Sn2PuN4 (space group Pbam) by ML-r²SCAN shifted to the HSE06 gap -> refractive index at long wavelengths 2.92
Ag₂CoAlF₇ (silver cobalt aluminum fluoride) (space group Imma, no. 74) by ML-r²SCAN+U shifted to the HSE06 gap -> refractive index at long wavelengths 1.569
Nd₄Bi₂S₉ (neodymium bismuth sulfide) (space group P3̄c1, no. 165) by ML-r²SCAN shifted to the HSE06 gap + spin-orbit coupling -> refractive index at long wavelengths 2.81
Na3Nb4O12 (space group P1) by ML-r²SCAN shifted to the HSE06 gap -> refractive index at long wavelengths 2.13
Rb2CrF6 (space group Fm-3m) by ML-r²SCAN+U shifted to the HSE06 gap -> refractive index at long wavelengths 1.488
RbBiF₄ (rubidium bismuth fluoride) (space group P2₁/m, no. 11) by ML-r²SCAN shifted to the HSE06 gap -> refractive index at long wavelengths 1.62
LiBa3PaO6 (space group R-3c) by ML-r²SCAN shifted to the HSE06 gap -> refractive index at long wavelengths 1.90
Cs₂MnP₂O₇ (space group C2/c, no. 15) by ML-r²SCAN shifted to the HSE06 gap + spin-orbit coupling -> refractive index at long wavelengths 1.62